# Properties predicted by machine learning for real and hypothetical materials (not calculations)

compound  symmetry  theory  remark  result
TlBr  Cmcm  ML-r2SCAN and r2SCAN+rVV10  -  clamped-ion dielectric permittivity ε(∞) 5.4
a-Sc₄₄.₁Ta₂.₈O₁₂.₇N₄₀.₃  -  ML-r2SCAN with HSE06's shift  a learned potential made the glass; this method failed a lab check  predicted E_Tauc 3.0 eV